At the ML-G0W0 with spin-orbit coupling level, Na2MgCd2CuIr2Se8 [No. 2] shows an estimated band gap of 0.8 eV.
According to ML-r²SCAN+rVV10, Li3AgH4S3O [Cmcm] has a hole mass of 1.4 m_e.